Estimates for ideal, clean interfaces

Task: estimate the ML-estimated r2SCAN+rVV10 result for the rhombohedral InSe(0001)/SrZn₂P₂(0001) interface.
Answer: separation work 0.48 J m⁻²

Task: estimate the ML-estimated r2SCAN+rVV10 result for Fm-3m Co2MnSi(110) on P63/mcm Hf5Ge3(10-10).
Answer: separation work 4.01 J m⁻²

Task: estimate the ML-estimated r2SCAN+rVV10 result for the Cu(110)/Y₃Ge₅(010) interface.
Answer: separation work 2.22 J m⁻²

Task: estimate the ML-estimated r2SCAN+rVV10 result for the ZrIr₃(100)/ScSe(100) interface.
Answer: separation work 3.25 J m⁻²

Q: What does ML-estimated r2SCAN+rVV10 give for F-43m ZnS(100) on I4/mcm AgAuF4(100)?
A: The separation work is 0.73 J m⁻².

Q: What does ML-estimated r2SCAN+rVV10 give for the Nd₂O₂Se(0001)/LaNbO₄(110) interface?
A: The separation work is 1.08 J m⁻².

Q: What does ML-estimated r2SCAN+rVV10 give for the ZrO₂(100) (polar orthorhombic hafnia structure)–Mo(110) interface (remark: this method failed a lab check: a work of adhesion's change between two substrates)?
A: The ideal work of separation (W_sep) is 2.24 J m⁻².

Task: estimate the ML-estimated r2SCAN+rVV10 result for the CsCuO(110)/ZnF₂(101) interface.
Answer: separation work 0.47 J m⁻²

Task: estimate the ML-estimated r2SCAN+rVV10 result for the Mo(110)/GaAs(111)A interface (remark: this method failed a lab check: work of separation).
Answer: separation work 2.59 J m⁻²

Task: estimate the ML-estimated r2SCAN+rVV10 result for the Co₂FeAl(100)/ZrCl₂(0001) interface (remark: this method failed a lab check: work of separation).
Answer: separation work 0.68 J m⁻²

Q: What does ML-estimated r2SCAN+rVV10 give for F-43m AlAs(111)A on P-3m1 AgScSe2(0001)?
A: The separation work is 1.32 J m⁻².

Q: What does ML-estimated r2SCAN+rVV10 give for the NdCuS₂(001)/Ag₂GeS₃(100) interface?
A: The separation work is 0.65 J m⁻².

Q: What does ML-estimated r2SCAN+rVV10 give for the NiAl(110)/HfH₂(112) interface?
A: The separation work is 2.51 J m⁻².

Q: What does ML-estimated r2SCAN+rVV10 give for P4/mmm BaNb7O9(001) on Fm-3m LiBr(100) (remark: this method failed a lab check: work of separation)?
A: The separation work is 0.6 J m⁻².

Task: estimate the ML-estimated r2SCAN+rVV10 result for the Hf₃AlN(001)/RbAu(110) interface (remark: this method failed a lab check: work of separation).
Answer: separation work 1.7 J m⁻²

Q: What does ML-estimated r2SCAN+rVV10 give for the BaGeO₃(001)/SrZnO₂(001) interface?
A: The separation work is 1.4 J m⁻².

Q: What does ML-estimated r2SCAN+rVV10 give for the Ta₂C(011̄1)/NdPt₂(110) interface?
A: The separation work is 3.47 J m⁻².

Task: estimate the ML-estimated r2SCAN+rVV10 result for the TiRu(100)/SrHg(100) interface.
Answer: separation work 2.34 J m⁻²

Task: estimate the ML-estimated r2SCAN+rVV10 result for I4/mmm Pt2Si(101) on Pm-3m NdCd(111).
Answer: separation work 3.04 J m⁻²

Task: estimate the ML-estimated r2SCAN+rVV10 result for the ZrRh₃(110)/Na₂Se(110) interface (remark: this method failed a lab check: work of separation).
Answer: separation work 1.35 J m⁻²

Q: What does ML-estimated r2SCAN+rVV10 give for the Mg(101̄0)/ScAlCO(101̄1) interface (remark: this method failed a lab check: work of separation)?
A: The separation work is 1.51 J m⁻².

Q: What does ML-estimated r2SCAN+rVV10 give for P63/m Nb3Se4(11-20) on P-3m1 Pd3P2S8(0001) (remark: this method failed a lab check: work of separation)?
A: The separation work is 0.28 J m⁻².

Q: What does ML-estimated r2SCAN+rVV10 give for the TiSi(210)/Rh(100) interface?
A: The separation work is 4.83 J m⁻².

Q: What does ML-estimated r2SCAN+rVV10 give for P21/m MoTe2(001) on R-3m CuRhO2(10-11) (remark: this method failed a lab check: work of separation)?
A: The separation work is 0.56 J m⁻².

Q: What does ML-estimated r2SCAN+rVV10 give for P63/mmc Nb4AlC3(0001) on Fd-3m C(111) (remark: this method failed a lab check: work of separation)?
A: The separation work is 6.36 J m⁻².

Task: estimate the ML-estimated r2SCAN+rVV10 result for the AgCl(110)/LaSeF(101̄0) interface.
Answer: separation work 0.69 J m⁻²

Q: What does ML-estimated r2SCAN+rVV10 give for the K₂O(111)/SmSF(001) interface?
A: The separation work is 0.39 J m⁻².

Q: What does ML-estimated r2SCAN+rVV10 give for the CaMg₂N₂(0001)/Sr₃SiO₅(101) interface?
A: The separation work is 1.31 J m⁻².

Q: What does ML-estimated r2SCAN+rVV10 give for the HfIr₃(110)/Nb₃S₄(101̄0) interface?
A: The separation work is 2.79 J m⁻².

Task: estimate the ML-estimated r2SCAN+rVV10 result for the GeSe(100)/Cu₂HgSiTe₄(110) interface.
Answer: separation work 0.36 J m⁻²

Q: What does ML-estimated r2SCAN+rVV10 give for the MgAu(111)/Ni₂In₃(101̄0) interface?
A: The separation work is 2.19 J m⁻².

Q: What does ML-estimated r2SCAN+rVV10 give for the NbC(100)/CuAu₃(100) interface?
A: The separation work is 2.26 J m⁻².